crystal	space group	method	estimated bandgap energy [eV]
CdScO2	Immm	ML-r2SCAN	0.00